# Machine-learning estimates for known or invented materials

At the ML-r2SCAN level, Fe$_{6}$AuC$_{4}$ (Cmcm) shows an estimated band-gap energy of 0.00 eV.
According to ML-r²SCAN+rVV10, PrAs$_{2}$O$_{7}$ (P4$_{1}$22) (remark: 4f levels left out) has an estimated band-gap energy of 0.66 eV.
According to ML-r2SCAN, ScAlIn (P63/mmc) has an estimated band-gap energy of 0.00 eV.
According to ML-r2SCAN, La$_{19}$Zn$_{3}$Ga$_{2}$Pt$_{4}$ (P1) has an estimated band-gap energy of 0.00 eV.
According to ML-r²SCAN+U, GaVO$_{4}$ (Cmcm) has an estimated band-gap energy of 3.66 eV.
According to ML-r²SCAN+rVV10, ordered Cs$_{0.5}$K$_{1.5}$S (Pmc2$_{1}$) has an estimated band-gap energy of 2.82 eV.
According to ML-r²SCAN+rVV10, Cs$_{4}$Rb$_{6}$Ru$_{5}$Cl$_{20}$F$_{10}$ (P-1) has an estimated band-gap energy of 0.45 eV.
According to ML-r2SCAN, Y4Ag2Zr (P63/mmc) has an estimated band-gap energy of 0.00 eV.
According to ML-r2SCAN, Mg$_{3}$ZrO$_{5}$ (Cmcm) has an estimated band-gap energy of 3.69 eV.
At the ML-r2SCAN level, Lu$_{2}$Ir$_{3}$Pd (P6$_{3}$/mmc) shows an estimated band-gap energy of 0.00 eV.
According to ML-r²SCAN+U+rVV10, KTl$_{2}$PuCl$_{6}$ (P2$_{1}$/c) has an estimated band-gap energy of 2.12 eV.
At the ML-optB86b-vdW level, ErGeNi4 (Cmmm) (remark: 4f levels left out) shows an estimated band-gap energy of 0.00 eV.
According to ML-r²SCAN0, ordered Hf$_{0.5}$Ti$_{0.5}$O$_{2}$ (I4$_{1}$/a) has an estimated band-gap energy of 6.25 eV.
At the ML-r2SCAN level, Cs$_{2}$SrAs$_{2}$O$_{6}$ (C2/m) shows an estimated band-gap energy of 4.29 eV.
According to ML-r2SCAN, LaAu6Si2 (P4/mmm) has an estimated band-gap energy of 0.00 eV.
According to ML-r2SCAN, La2PtO5 (P-1) has an estimated band-gap energy of 1.47 eV.
According to ML-r2SCAN, Ti$_{4}$CuGaN$_{2}$ (P-6m2) has an estimated band-gap energy of 0.00 eV.
According to ML-r2SCAN, TeH24C28S4O6 (Cm) has an estimated band-gap energy of 2.01 eV.
According to ML-r2SCAN, Rh2CrGa (I4/mmm) has an estimated band-gap energy of 0.00 eV.
According to ML-r²SCAN+rVV10, K$_{2}$Ta$_{2}$TeH$_{4}$O$_{11}$ (C2/c) has an estimated band-gap energy of 3.80 eV.
According to ML-r2SCAN, ScNi3AlB (P6/mmm) has an estimated band-gap energy of 0.00 eV.
According to ML-r2SCAN, Au$_{8}$Re (Pmma) has an estimated band-gap energy of 0.00 eV.
At the ML-r2SCAN level, CsH3Sc (Pm-3m) shows an estimated band-gap energy of 0.00 eV.
At the ML-r²SCAN+rVV10 level, La$_{3}$GeN (Cmcm) shows an estimated band-gap energy of 0.00 eV.